Estimates, from a fitted model

Columns: ML-estimated lattice constant c [nm]; ML-estimated melting temperature T_m [K]; ML-estimated thermal conductivity λ [W/m·K]
Ba1 In4 Pt2 (P4₂/mnm, no. 136), 0.524 1271 22.6
F6 Hf1 Pt1 (R-3, no. 148), 1.375 944 2.14
B1 Cu3 Tm1 (P4mm, no. 99), 0.720 1334 31.7
LaCdPO (P4/nmm), 1.075 1779 3.28
Br1 Hg3 O4 P1 (P6₃mc, no. 186), 0.661 850 1.10
benitoite-type BaTi(GeO₃)₃, 0.937 1625 2.16
Cs2 F6 Mn1 Na1 (I4/mmm, no. 139), 1.109 1022 1.35
Ba₀.₄₆K₀.₅₄Fe₂As₂ (I4/mmm, no. 139), 1.495 1467 2.51
Ni₀.₀₈Ag₀.₉₂BiO₃ (R-3, no. 148), 1.553 1003 1.77
F1 Gd1 La2 O4 (P4/mmm, no. 123), 1.143 2417 2.30
Fe1 O1 Pr1 Se1 (P4/nmm, no. 129), 1.327 1781 2.42
Ce1 Fe2 Si2 (I4/mmm, no. 139), 1.010 1728 6.4
Ga3 Ru1 Y10 (P6₃/mmc, no. 194), 1.021 1344 1.07
B2 Ni1 O6 Si1 (R-3, no. 148), 1.278 1530 10.4
TmK3P2O8 (P-3), 0.778 1566 1.66
LiCaInO3 (P-6), 0.708 1856 3.98